Surrogate-model predictions

[estimated r2SCAN+rVV10] NiGe(001) [Pnma]/MnIr(112) [P4/mmm] junction: work of separation = 3.38 J m⁻²
[estimated r2SCAN+rVV10] ScGe(010) [Cmcm]/BaZnO2(10-10) [P3_121] junction (remark: this method failed a lab check: work of separation): work of separation = 1.61 J m⁻²
[estimated r2SCAN+rVV10] interface between Tl(0001) and NbB(010) (remark: this method has passed no lab check, and failed one on pairs that react): work of separation = 2.26 J m⁻²
[estimated r2SCAN+rVV10] YGa2(10-11) [P6/mmm]/TmOI(001) [P4/nmm] junction (remark: this method failed a lab check: work of separation): work of separation = 0.47 J m⁻²
[estimated r2SCAN+rVV10] P6/mmm LaCu2(10-10) on R-3m Sb(0001): work of separation = 1.66 J m⁻²
[estimated r2SCAN+rVV10] NiSi2(111) [Fm-3m]/Cs(110) [Im-3m] junction: work of separation = 1 J m⁻²
[estimated r2SCAN+rVV10] Pmmn Ag3Sn(021) on I41/amd WB(001): work of separation = 2.12 J m⁻²
[estimated r2SCAN+rVV10] NdOCl(001) [P4/nmm]/UO3(100) [Pm-3m] junction: work of separation = 0.89 J m⁻²
[estimated r2SCAN+rVV10] NbSe3(10-1) [P2_1/m]/Ni5Ge3(110) [C2] junction: work of separation = 1.03 J m⁻²
[estimated r2SCAN+rVV10] CoSi(100) [P2_13]/Cu3Sn(021) [Pmmn] junction: work of separation = 2.39 J m⁻²
[estimated r2SCAN+rVV10] HfTe3(001) [P2_1/m]/Ge(110) [Fd-3m] junction (remark: this method failed a lab check: work of separation): work of separation = 0.61 J m⁻²
[estimated r2SCAN+rVV10] NiSi(001) [Pnma]/FeNi3(110) [Pm-3m] junction: work of separation = 3.95 J m⁻²
[estimated r2SCAN+rVV10] Ta2Se(001) [P4/nmm]/CaSe(100) [Fm-3m] junction (remark: this method failed a lab check: work of separation): work of separation = 0.39 J m⁻²
[estimated r2SCAN+rVV10] I41/amd YSi2(001) on R-3m CaCN2(11-20) (remark: this method failed a lab check: work of separation): work of separation = 0.63 J m⁻²
[estimated r2SCAN+rVV10] Pm-3m FeNi3(110) on Pnma Ni2Si(100): work of separation = 4.72 J m⁻²
[estimated r2SCAN+rVV10] RuAl(100) [Pm-3m]/BaBiO3(010) [C2/m] junction (remark: this method failed a lab check: work of separation): work of separation = 2.89 J m⁻²